As(0001) contact to 1L BiOBr by ML-r2SCAN+rVV10 → rigid work of separation 0.24 J m⁻²
PtTe2 contact to 1L HfS2 by ML-r2SCAN+rVV10 → rigid work of separation 0.27 J m⁻²
Pd(100) contact to 1L α-In2Se3 (octahedral In down) by ML-r2SCAN+rVV10 → rigid work of separation 2.12 J m⁻²
As(0001) contact to 1L HfS2 by ML-r2SCAN+rVV10 → rigid work of separation 0.28 J m⁻²